Estimates for ideal, clean interfaces

compound & theory & remark & work of separation [J/m²] \\
\hline
film of PdCu3 (100) (Pm-3m) on Ti (0001) (P63/mmc) & ML-r2SCAN+rVV10 & - & 4.72 \\
film of Fe3C (110) (Pnma) on MnPt (101) (P4/mmm) & ML-r2SCAN+rVV10 & - & 3.58 \\
Fddd TiSi2(010) on Pm-3m BaNbO3(100) & ML-r2SCAN+rVV10 & - & 1.94 \\
film of DyH2 (111) (Fm-3m) on IrSi (010) (Pnma) & ML-r2SCAN+rVV10 & - & 2.71 \\
film of Ti2AlC (0001) (P63/mmc) on Hf2Si (101) (I4/mcm) & ML-r2SCAN+rVV10 & - & 3.81 \\
film of ZrSi2 (001) (Cmcm) on HoMg (100) (Pm-3m) & ML-r2SCAN+rVV10 & - & 2.8 \\
film of ScGe (001) (Cmcm) on MnPt (001) (P4/mmm) & ML-r2SCAN+rVV10 & - & 3.05 \\
Pm-3m FeRh(100) on Cmce Ba5Sb4(100) & ML-r2SCAN+rVV10 & this method failed a lab check: work of separation & 1.89 \\
film of NbC (100) (Fm-3m) on Ta2Se (001) (P4/nmm) & ML-r2SCAN+rVV10 & - & 0.75 \\
film of PrMg2 (100) (Fd-3m) on BaTiO3 (100) (Amm2) & ML-r2SCAN+rVV10 & this method failed a lab check: work of separation & 2.36 \\
film of Mo (100) (Im-3m) on ZnSb (100) (Pbca) & ML-r2SCAN+rVV10 & this method failed a lab check: work of separation & 3.04 \\
Fd-3m YRh2(110) on Pnma TiSi(001) & ML-r2SCAN+rVV10 & - & 3.71 \\
film of Ti (0001) (P63/mmc) on Na2O (111) (Fm-3m) & ML-r2SCAN+rVV10 & this method failed a lab check: work of separation & 1.06 \\
film of TbMg (100) (Pm-3m) on K3AuO (110) (Pm-3m) & ML-r2SCAN+rVV10 & this method failed a lab check: work of separation & 1.13 \\
Im-3m Na(110) on Pnma BaI2(100) & ML-r2SCAN+rVV10 & this method failed a lab check: work of separation & 0.26 \\
film of PdCoO2 (0001) (R-3m) on BiVO4 (11-1) (C2/c) & ML-r2SCAN+rVV10 & this method failed a lab check: work of separation & 1.84 \\
I4/mmm TaNi2(001) on Fm-3m Co2FeAl(110) & ML-r2SCAN+rVV10 & - & 4.32 \\
film of TmTl (111) (Pm-3m) on NiSb (0001) (P63/mmc) & ML-r2SCAN+rVV10 & - & 2.93 \\
film of CaTi2O4 (021) (Cmcm) on Nb3B4 (001) (Immm) & ML-r2SCAN+rVV10 & - & 3.18 \\
film of Sb2Se3 (101) (Pnma) on ZnSe (110) (F-43m) & ML-r2SCAN+rVV10 & - & 0.26 \\
Co (0001) bonded to Al2SiO5 (101) & ML-r2SCAN+rVV10 & this method failed a lab check: a work of adhesion's change between two substrates & 0.98 \\
film of WC (11-20) (P-6m2) on Os (10-11) (P63/mmc) & ML-r2SCAN+rVV10 & - & 6.44 \\
Cmcm SrSn(001) on Im-3 IrAs3(110) & ML-r2SCAN+rVV10 & this method failed a lab check: work of separation & 1.47 \\
film of Nb3Ge (110) (Pm-3n) on HoHg (110) (Pm-3m) & ML-r2SCAN+rVV10 & - & 3.09 \\
film of Ti9Se2 (010) (Pbam) on V5Si3 (100) (I4/mcm) & ML-r2SCAN+rVV10 & - & 3.42 \\
P-3m1 La2O2Se(01-11) on Cmcm InBr(010) & ML-r2SCAN+rVV10 & - & 0.39 \\
Ba(110) on Mo-ended Mo3Si(001) (A15 structure) & ML-r2SCAN+rVV10 & this method has passed no lab check, and failed one on pairs that react & 1.95 \\
RuAl (110) bonded to anatase-type TiO2 (001) & ML-r2SCAN+rVV10 & this method failed a lab check: a work of adhesion's change between two substrates & 1.57 \\
film of CoGa (110) (Pm-3m) on Ru5Si3 (110) (Pbam) & ML-r2SCAN+rVV10 & - & 3.96 \\
P42/n Zr3Si(100) on I4/mmm Ba2HfS4(001) & ML-r2SCAN+rVV10 & this method failed a lab check: work of separation & 1.34 \\
film of ZrB12 (110) (Fm-3m) on InTe (110) (Fm-3m) & ML-r2SCAN+rVV10 & - & 1.71 \\
film of AlN (11-20) (P63mc) on AlPO4 (10-10) (P3121) & ML-r2SCAN+rVV10 & - & 1.25 \\